Surrogate-model predictions

- Ga2O3, C_O-V_O pair, q = +2, β-phase: estimated HSE06 diffusion barrier 2.35 eV
- 3C-SiC, O_C with a neighbouring V_C [-1]: ML-estimated HSE06 kinetic barrier to long-range diffusion 4.15 eV
- zinc-blende ZnS, Se interstitial [0]: ML-estimated r2SCAN energy barrier for diffusion (excluding formation) 0.73 eV
- θ-Al2O3, W interstitial in the +1 charge state: ML-r2SCAN rate-limiting migration barrier 0.77 eV
- SiO2, interstitially diffusing F carrying total charge +1, α-quartz: ML-predicted r2SCAN migration barrier 1.1 eV
- Si2N2O [Cmc21], B in interstitial configuration, q = +1, orthorhombic: ML-predicted r2SCAN migration barrier 1.64 eV
- bulk hexagonal BN, Cr_int, q = +2: ML-r2SCAN diffusion barrier 0.46 eV
- ZrSiO4, S_O with a neighbouring V_O in the 0 charge state, zircon-type: surrogate HSE06 rate-limiting migration barrier 4.18 eV
- monoclinic ZrO2, Pd_int, q = +1: ML-predicted r2SCAN rate-limiting migration barrier 2.75 eV
- LaAlO3, interstitial Mn with charge +1, rhombohedral: ML-HSE06 hopping barrier for long-range diffusion 1.56 eV
- Mo, Sr_Mo + V_Mo complex, bcc: ML-predicted r2SCAN energy barrier for diffusion (excluding formation) 1.78 eV
- MoS2 [P63/mmc], migration of interstitial hydrogen, bulk 2H, charge -1: surrogate r2SCAN kinetic barrier to long-range diffusion 0.75 eV